Estimated by a model fitted to DFT

We ran estimated hybrid DFT (HSE06) on B on Si's site next to interstitial O in alpha-quartz SiO2 (P3221) (remark: shallow levels aren't counted) and found that its Ec − ε(+1/0) is 6.55 eV.